CoNi6Sb (P-6m2) by ML-r2SCAN meta-GGA → estimated energy gap 0.00 eV